Machine-learning estimates, not calculations

formula & method & remark & ideal work of separation [J/m^2] \\
\hline
Cu3Au-type NbIr$_{3}$ (110) on face-centered cubic Pd (110) & ML-estimated r2SCAN+rVV10 & - & 6.05 \\
P63/mmc AuSn(10-11) on Ccce AuSn4(110) & ML-estimated r2SCAN+rVV10 & - & 1.21 \\
cubic TiRu (100) on orthorhombic V$_{3}$B$_{4}$ (110) & ML-estimated r2SCAN+rVV10 & - & 4.98 \\
orthorhombic Fe$_{3}$Al$_{2}$Si$_{4}$ (010) on cubic Li$_{2}$Se (111) & ML-estimated r2SCAN+rVV10 & this method failed a lab check: work of separation & 0.93 \\
cubic ZrMo$_{2}$ (110) on cubic LaRu$_{2}$ (100) & ML-estimated r2SCAN+rVV10 & - & 4.55 \\
TiO$_{2}$ (100) [P4$_{2}$/mnm] on orthorhombic TlF (001) & ML-estimated r2SCAN+rVV10 & - & 0.3 \\
hexagonal NbSe$_{2}$ (0001) on cubic V$_{3}$Sb (111) & ML-estimated r2SCAN+rVV10 & - & 2.35 \\
tetragonal TaMoN (001) on orthorhombic BaZnOS (010) & ML-estimated r2SCAN+rVV10 & this method failed a lab check: work of separation & 0.77 \\
cubic V$_{3}$Si (111) on hexagonal LaCu$_{2}$ (10-10) & ML-estimated r2SCAN+rVV10 & - & 3.51 \\
trigonal Ti$_{2}$O (0001) on monoclinic Ga$_{2}$Se$_{3}$ (010) & ML-estimated r2SCAN+rVV10 & this method failed a lab check: work of separation & 2.73 \\
full-Heusler Co$_{2}$MnSn (100) on tetragonal CaHCl (001) & ML-estimated r2SCAN+rVV10 & this method failed a lab check: work of separation & 0.6 \\
orthorhombic V$_{3}$B$_{4}$ (001) on orthorhombic SrSi$_{6}$N$_{8}$ (100) & ML-estimated r2SCAN+rVV10 & this method failed a lab check: work of separation & 2.9 \\
face-centered cubic Al (110) on tetragonal Pd$_{4}$Se (100) & ML-estimated r2SCAN+rVV10 & - & 4.47 \\
Al3Sc(111) on TiO2(110) (brookite structure) & ML-estimated r2SCAN+rVV10 & this method failed a lab check: a work of adhesion's change between two substrates & 1.6 \\
bct In (101) on C15 PrPt$_{2}$ (111) & ML-estimated r2SCAN+rVV10 & - & 2.44 \\
C2/m Ni3Sn4(100) on Im-3m W(110) & ML-estimated r2SCAN+rVV10 & - & 3.61 \\
cubic Pd$_{3}$Sn (110) on pyrite CoS$_{2}$ (100) & ML-estimated r2SCAN+rVV10 & - & 1.84 \\
trigonal V$_{6}$C$_{5}$ (0001) on trigonal CaMg$_{2}$As$_{2}$ (0001) & ML-estimated r2SCAN+rVV10 & this method failed a lab check: work of separation & 1.64 \\
R-3m PtTe(0001) on Fddd TiGe2(111) & ML-estimated r2SCAN+rVV10 & - & 0.67 \\
cubic BaMoO$_{3}$ (111) on palmierite-type Ba$_{3}$V$_{2}$O$_{8}$ (0001) & ML-estimated r2SCAN+rVV10 & this method failed a lab check: work of separation & 2.42 \\
Na (110)/B-terminated MgB$_{2}$ (0001) interface & ML-estimated r2SCAN+rVV10 & this method has passed no lab check, and failed one on pairs that react & 2.22 \\
monoclinic Nb$_{6}$C$_{5}$ (11-1) on trigonal SrSb$_{2}$O$_{6}$ (11-20) & ML-estimated r2SCAN+rVV10 & this method failed a lab check: work of separation & 3.72 \\
hexagonal ScB$_{2}$ (10-11) on cubic La (111) & ML-estimated r2SCAN+rVV10 & - & 2.54 \\
orthorhombic CaSO$_{4}$ (001) on monoclinic BiVO$_{4}$ (110) & ML-estimated r2SCAN+rVV10 & - & 0.51 \\